Estimates, from a fitted model

# ML-estimated refractive index; ML-estimated highest optical phonon frequency [cm⁻¹]; ML-estimated formation enthalpy per atom [eV/atom]
LiBiPt2O4 = 2.90, 646, -1.09
O7F2 = 1.58, 1522, 0.02
Ba0.872Ca0.983Sr0.147C1.92Tl0.08O6 = 1.67, 1558, -2.48
Cs3Rb2C7Se3N9 = 1.60, 2312, -0.22
Mg3GeO4Al2 = 2.42, 661, -2.36
Tb7S6Cl9 = 2.15, 330, -2.52
Fe2Pt2O7 = 3.08, 698, -1.09
NaBe3F7 = 1.30, 987, -3.48
KCl0.96Br0.04 = 1.49, 154, -2.27
Zn0.207Cd0.8Te0.945Sb0.049 = 2.82, 176, -0.49
Rb2Mg2Se3O12 = 1.60, 981, -1.65
Pr3Al5O12 = 1.89, 851, -3.61
MgO0.4S0.6 = 2.10, 446, -2.25
K2ScH4BrO4 = 1.60, 3341, -1.94
Cd3Al2Ge3O12 = 1.90, 876, -2.21
Cs3Nb3Ge2O13 = 1.99, 959, -2.50